Please note that all values here are machine-learned estimates of the indicated method's results, not actual calculations or measurements. Some random noise has been added.

With exchange and correlation described by estimated DFT-HSE06, the complex binding energy (isolated defects minus complex) for neutral defects for the (Fe$_\text{i}$ + Nb$_\text{Al}$) complex in rhombohedral perovskite LaAlO$_3$ is about 1.1 eV.
The value we adopt for the estimated DFT-HSE06 E_b (positive if bound) for neutral defects of the Scᵢ–Cd_{Ga} center in monoclinic Ga₂O₃ is about 4.12 eV.
The table lists the estimated DFT-HSE06 binding energy (positive if they attract) (between neutral defects) for a substitutional C impurity at the In site neighboring an interstitial W atom in InP as about 3.97 eV.
Based on estimated DFT-HSE06, the binding energy for neutral defects (positive if bound) for the Hf_Al–Na_i center in AlAs is estimated at about 1.00 eV.
As for Te replacing O complexed with C at an interstitial site in ceria (CeO₂), the complex binding energy (neutral pair from neutral constituents, positive = bound) with estimated DFT-HSE06 comes out at about 0.3 eV.
Within the estimated DFT-HSE06 approximation, the binding energy (positive if they attract) (between neutral defects) for the complex formed by H at an interstitial site and a La dopant on a B site (H_i–La_B) in hexagonal boron nitride takes the value 1.91 eV.
Modelling C_Ge–Y_Ge in rutile GeO2 with estimated DFT-HSE06, one finds that the binding energy (positive if they attract) (between neutral defects) is 1.03 eV.
The estimated DFT-HSE06 functional places the binding energy of the complex for neutral defects (positive if bound) for a v_O-Cl_i pair in quartz-type GeO2 at about 5.9 eV.
The binding energy (positive if they attract) (between neutral defects) that estimated DFT-HSE06 assigns to Cr on B's site next to interstitial Sc in h-BN (P63/mmc) is 2.64 eV.
The short answer is that the estimated DFT-HSE06 E_b (neutral defects, energy cost of separating the pair) for Br on C's site next to Pt on Si's site in 3C-SiC (F-43m) is 3.53 eV.
This section concerns F substituting for Se as a nearest neighbour of one N atom adsorbed on the sheet in monolayer MoSe2, whose binding energy (neutral pair relative to its separate neutral parts, positive if bound) in estimated DFT-HSE06 is 0.37 eV.
Result for an interstitial vanadium atom paired with N at the P position in zinc-blende indium phosphide, estimated DFT-HSE06 level, binding energy (positive if they attract) (between neutral defects): about 1.5 eV.
The short answer is that the estimated DFT-HSE06 E_b for neutral defects (positive if bound) for a F_O-Fᵢ pair in anatase titania (I4₁/amd, no. 141) is about 2.83 eV.
For C on O's site next to Ga on Zr's site in ZrSiO4 (I41/amd), the binding energy (energy cost of separating the pair) for neutral pair from neutral constituents at the estimated DFT-HSE06 level of theory is 2.5 eV.
The estimated DFT-HSE06 number for the pair binding energy for neutral defects (> 0 is attractive) of a nearest-neighbor Ta_{i}–As_{Hf} pair in HfO2 (hafnium oxide) (#29) is 3.9 eV.
Estimated DFT-HSE06 predicts the binding energy (positive if they attract) (between neutral defects) for the C(i)–Li(i) center in magnesia (Fm-3m) to be 4.78 eV.
